Surrogate-model predictions

{"formula": "Al3Sc (111) deposited on Ta2Si (101)", "xc": "surrogate r²SCAN+rVV10", "remark": "this method has passed no lab check, and failed one on pairs that react", "W_sep [J/m2]": 3.2}
{"formula": "Sr(111) on NbC(001) (rock salt structure)", "xc": "surrogate r²SCAN+rVV10", "remark": "this method has passed no lab check, and failed one on pairs that react", "W_sep [J/m2]": 1.4}
{"formula": "F-43m VFeSb(100) on P4/nmm AgLaOS(102)", "xc": "surrogate r²SCAN+rVV10", "W_sep [J/m2]": 2}
{"formula": "P-3m1 Sm2O2S (01-11)/P63/mmc GaSe (0001) junction", "xc": "surrogate r²SCAN+rVV10", "W_sep [J/m2]": 0.3}